A machine-learned model estimated all of the following values to approximate the stated functional; they are not calculations or measurements. Some random noise has been added.

For the binding energy of the complex (positive if bound) for neutral defects for the Cd–Zr complex (Cd_Si–Zr_i) in zinc blende Si0.5Ge0.5 (alloy in an ordered configuration), the ML-HSE06 hybrid DFT value is 2.2 eV.
In the case of the Ba-Na pair (Ba_{Ge}–Na_{i}) in zinc blende SiGe (atomically ordered alloy), the binding energy of the complex for neutral defects (> 0 is attractive) from ML-HSE06 hybrid DFT is 2.0 eV.
The ML-r2SCAN meta-GGA bulk-to-interface segregation energy for one carbon atom in place of a host Si atom in the interfacial region of VN/Si(001) (remark: an idealized interface) is about -1.3 eV.
For the Al_i defect at the junction of ErBi and Si(110) (remark: an idealized interface), ML-r2SCAN meta-GGA gives the segregation energy (minimum dopant energy over interface sites minus its energy within the semiconductor) as about -2.8 eV.
Using ML-HSE06 hybrid DFT, we find that the pair binding energy (energy released on pairing) for neutral pair from neutral constituents for Be on Ge's site next to Re on Ge's site in zinc-blende SiGe (F-43m, an ordered alloy) is 0.12 eV.
For the dopant segregation energy (best interface site relative to the semiconductor interior, negative if the interface is preferred) for an extra iron atom between lattice sites at the interface of ZrSi (FeB type) on Ge(111) (remark: an idealized interface), the ML-r2SCAN meta-GGA value is -2.7 eV.
Turning to a vacancy whose nearest neighbours include one Se and three As in diamond cubic Si (Fd-3m), the ML-HSE06 hybrid DFT total complex binding energy (summed formation energies of the neutral constituents minus that of the neutral cluster) amounts to about 8.0 eV.
For Cu on Ge's site next to Ni on Ge's site in zinc-blende SiGe (F-43m, an ordered alloy), the ML-HSE06 hybrid DFT Eb (positive if bound) for neutral pair from neutral constituents is 0.05 eV.
Note that the ML-r2SCAN meta-GGA interfacial dopant segregation energy for an interface between RhSi and SiGe(001) containing selenium substituting for Si (remark: an idealized interface) is -1.7 eV.
The ML-HSE06 hybrid DFT functional places the association energy (neutral defects, positive means attraction) for interstitial Au next to interstitial Sc in cubic BAs (F-43m) at about 2.2 eV.
In the ML-r2SCAN meta-GGA description of arsenic on a host lattice site at the Si(110) face beneath a layer of Pt2Si (remark: an idealized interface), the segregation energy per dopant atom is -1.2 eV.
Entry for YPb2 on Si(111) with phosphorus substituting for Si at the interface (remark: an idealized interface): ML-r2SCAN meta-GGA bulk-to-interface transfer energy (dopant energy at the best interface site minus that in the semiconductor) = about -0.9 eV.
For an extra tantalum atom between lattice sites at the a-Al0.6Nd0.4O1.5/Si(001) interface (remark: an idealized interface; a learned potential made the glass), the interface segregation energy (referenced to the dopant inside the semiconductor, negative if the best interface site attracts it) at the ML-r2SCAN meta-GGA level of theory is about 0.1 eV.
System: Mo in an interstitial position paired with Zr in an interstitial position in rutile germanium(IV) oxide (P4$_{2}$/mnm); functional: ML-HSE06 hybrid DFT; E$_{bind}$ (neutral defects, positive if bound): about 0.5 eV.
